ML estimates for materials that may not exist

With ML-r2SCAN+rVV10, we obtain for Cs2Rb2Sc2US8 (C2/m) (remark: without LO-TO splitting) a highest zone-center phonon frequency of 372 cm⁻¹.